| Compound | Space group | Functional | Maximum theoretical PV efficiency for a 0.5-micrometer-thick absorber (direct absorption only) [%] |
|---|---|---|---|
| SrBi₄PbIO₁₂ | Pna2₁ | ML-r²SCAN shifted to the HSE06 gap | 19 |
| Ra3Na2Mg6SiSe12 | C2/m | ML-r²SCAN+rVV10 shifted to the HSE06 gap | 3 |
| SrNbCo₄O₇ | Cmc2₁ | ML-r²SCAN+U shifted to the HSE06 gap | 12 |
| Ba₂SiSe₄ | P2₁/c | ML-r²SCAN+rVV10 shifted to the HSE06 gap | 2 |
| CuPCl | R3̄m | ML-r²SCAN+rVV10 shifted to the HSE06 gap | 22 |
| AgMg(SO4)2 | C2/m | ML-r²SCAN shifted to the HSE06 gap | 21 |
| CsKRbMg₃Be₃P₅ | Pmm2 | ML-r²SCAN+rVV10 shifted to the HSE06 gap | 11 |
| K₈HI₄Br₃ | C2 | ML-r²SCAN+rVV10 shifted to the HSE06 gap | 0 |
| KAlO4 | P2/c | ML-r²SCAN+U shifted to the HSE06 gap | 0 |
| Na₂MnSnSe₄ | C2 | ML-r²SCAN+rVV10 shifted to the HSE06 gap | 20 |
| RbHgCrCl₆ | P312 | ML-r²SCAN+U+rVV10 shifted to the HSE06 gap | 0 |
| MgMo₂Ir₂PbO₁₂ | C2 | ML-r²SCAN+U shifted to the HSE06 gap | 27 |
| GeKAsO3 | P21/m | ML-r²SCAN+U shifted to the HSE06 gap | 0 |
| LiCa₂CeSe₄ | C2/m | ML-r²SCAN+rVV10 shifted to the HSE06 gap | 4 |
| NaCaTiTaO6 | Pc | ML-r²SCAN shifted to the HSE06 gap | 0 |
| Hf₃Th₂In₅Cu₅Te₁₅ | P2₁/m | ML-r²SCAN shifted to the HSE06 gap | 16 |